Estimates for ideal, clean interfaces

ML-r2SCAN+rVV10 predicts that β-W (100) on cubic KBr (110) (remark: this method failed a lab check: work of separation) has a work of separation (WoS) of 0.63 J/m2. ML-r2SCAN+rVV10 predicts that orthorhombic ScAlN2 (110) [wurtzite (10-10)] on cubic NaF (100) has a work of separation (WoS) of 0.91 J/m2. ML-r2SCAN+rVV10 predicts that P-6m2 WC(11-20) on I-42d ZnSnSb2(110) (remark: this method failed a lab check: work of separation) has a work of separation (WoS) of 2.04 J/m2. ML-r2SCAN+rVV10 predicts that tetragonal Mo5Ge3 (100) on tetragonal MoO2 (100) has a work of separation (WoS) of 1.69 J/m2. ML-r2SCAN+rVV10 gives monoclinic Te2O5 (100) on TiSi2-type RuAl2 (001) a work of separation (WoS) of 3.17 J/m2. ML-r2SCAN+rVV10 predicts that hexagonal TiB2 (10-11) on rhombohedral Ga2O3 (0001) (remark: this method failed a lab check: work of separation) has a work of separation (WoS) of 1.81 J/m2. ML-r2SCAN+rVV10 gives Cmcm YSi(010) on Immm Ti3B4(001) a work of separation (WoS) of 1.68 J/m2. ML-r2SCAN+rVV10 predicts that hexagonal Ti (10-10) on hexagonal Co (10-11) has a work of separation (WoS) of 5.26 J/m2. ML-r2SCAN+rVV10 gives tetragonal SnO2 (100) on cubic CsF (100) a work of separation (WoS) of 0.36 J/m2. ML-r2SCAN+rVV10 gives Fd-3m HfW2(100) on P-62m Pd2Si(10-10) a work of separation (WoS) of 4.34 J/m2. ML-r2SCAN+rVV10 predicts that orthorhombic Pt2Ge3 (001) on cubic BaSe (100) (remark: this method failed a lab check: work of separation) has a work of separation (WoS) of 0.72 J/m2. ML-r2SCAN+rVV10 gives Pm-3m YZn(111) on P-3m1 HfTe2(0001) a work of separation (WoS) of 1.29 J/m2.